Estimated by a model fitted to DFT

## monoclinic Pt6Si5(001)/C15 PrMg2(110) stack
ML-predicted r²SCAN+rVV10 results
ideal work of separation: 3.31 J m-2

## tetragonal Pt3Ge(112)/rutile IrO2(100) stack
ML-predicted r²SCAN+rVV10 results
ideal work of separation: 2.33 J m-2

## tetragonal Ta2Se(001)/cubic Li3Sb(100) stack
ML-predicted r²SCAN+rVV10 results
remark: this method failed a lab check: work of separation
ideal work of separation: 0.56 J m-2

## P63/mmc Co(0001) on R-3c Ni3C(01-12)
ML-predicted r²SCAN+rVV10 results
ideal work of separation: 3.69 J m-2

## orthorhombic ZrGe2(010)/cubic CuCl(110) stack
ML-predicted r²SCAN+rVV10 results
remark: this method failed a lab check: work of separation
ideal work of separation: 1.43 J m-2

## rhombohedral Al4C3(0001)/cubic BaF2(111) stack
ML-predicted r²SCAN+rVV10 results
ideal work of separation: 0.62 J m-2

## β-Mn-type Mo3Al2C(110)/cubic Fe(110) stack
ML-predicted r²SCAN+rVV10 results
ideal work of separation: 4.02 J m-2

## hexagonal NbSi2(10-11)/C40 TaGe2(10-11) stack
ML-predicted r²SCAN+rVV10 results
ideal work of separation: 4.35 J m-2

## Fm-3m SrS(100) on P-4m2 CdZnTe2(001) [zincblende (100)]
ML-predicted r²SCAN+rVV10 results
ideal work of separation: 0.67 J m-2

## γ′-Cu3Al(021)/AlB2-type YSi2(10-10) stack
ML-predicted r²SCAN+rVV10 results
ideal work of separation: 2.35 J m-2

## C15 YRh2(100)/cubic LaPt2(100) stack
ML-predicted r²SCAN+rVV10 results
ideal work of separation: 4.33 J m-2

## bcc Li(111)/cubic BaF2(110) stack
ML-predicted r²SCAN+rVV10 results
remark: this method failed a lab check: work of separation
ideal work of separation: 0.81 J m-2

## hexagonal Nb5N6(10-10)/C15 HfMo2(100) stack
ML-predicted r²SCAN+rVV10 results
ideal work of separation: 4.8 J m-2

## Pbcn W2C(101) on P-3m1 Ge2Sb2Te5(0001)
ML-predicted r²SCAN+rVV10 results
remark: this method failed a lab check: work of separation
ideal work of separation: 2.27 J m-2

## hexagonal Mg(0001)/cubic LaCd(100) stack
ML-predicted r²SCAN+rVV10 results
ideal work of separation: 1.43 J m-2

## R-3m Ba3As2O8(01-12) on Pnma LaGaO3(001)
ML-predicted r²SCAN+rVV10 results
ideal work of separation: 1.1 J m-2

## D022 NbGa3(101)/trigonal GaAsO4(01-12) stack
ML-predicted r²SCAN+rVV10 results
remark: this method failed a lab check: work of separation
ideal work of separation: 1.6 J m-2

## chalcopyrite CuInTe2(001)/cubic ScNiBi(100) stack
ML-predicted r²SCAN+rVV10 results
ideal work of separation: 1.56 J m-2

## Cu3Au-type PaIr3(111)/orthorhombic BaAg2(011) stack
ML-predicted r²SCAN+rVV10 results
ideal work of separation: 2.13 J m-2

## C15 NdPt2(111)/hexagonal BaNiO3(10-10) stack
ML-predicted r²SCAN+rVV10 results
remark: this method failed a lab check: work of separation
ideal work of separation: 3.41 J m-2

## I4/mcm W5Si3(100) on Pm-3m MgAg(100)
ML-predicted r²SCAN+rVV10 results
ideal work of separation: 2.19 J m-2

## Fm-3m Ag(111) on Pm-3m AuZn(111)
ML-predicted r²SCAN+rVV10 results
ideal work of separation: 2.07 J m-2

## tetragonal YB4(100)/monoclinic Ni3Sn4(100) stack
ML-predicted r²SCAN+rVV10 results
ideal work of separation: 2.61 J m-2

## cubic SrMg(110)/hexagonal Hf(10-11) stack
ML-predicted r²SCAN+rVV10 results
ideal work of separation: 1.88 J m-2

## P63/mmc Be(10-10) on Pmn21 AgCu2PS4(010)
ML-predicted r²SCAN+rVV10 results
remark: this method failed a lab check: work of separation
ideal work of separation: 1.23 J m-2

## tetragonal Hf5Te4(100)/cubic ScAs(100) stack
ML-predicted r²SCAN+rVV10 results
ideal work of separation: 0.41 J m-2

## cubic Ti2C(100)/rock-salt TbAs(100) stack
ML-predicted r²SCAN+rVV10 results
ideal work of separation: 2.34 J m-2

## cubic RbI(100)/hexagonal YCuO2(10-10) stack
ML-predicted r²SCAN+rVV10 results
ideal work of separation: 0.44 J m-2

## P6/mmm YGa2(10-11) on Pnma Nb2C(100)
ML-predicted r²SCAN+rVV10 results
ideal work of separation: 2.83 J m-2

## P42/ncm AuI(001) on Fm-3m ZrO2(111)
ML-predicted r²SCAN+rVV10 results
ideal work of separation: 0.29 J m-2

## trigonal Ag2F(10-10)/hexagonal TaB2(10-11) stack
ML-predicted r²SCAN+rVV10 results
ideal work of separation: 2 J m-2

## orthorhombic SrSn(010)/hexagonal AlN(11-20) stack
ML-predicted r²SCAN+rVV10 results
remark: this method failed a lab check: work of separation
ideal work of separation: 0.79 J m-2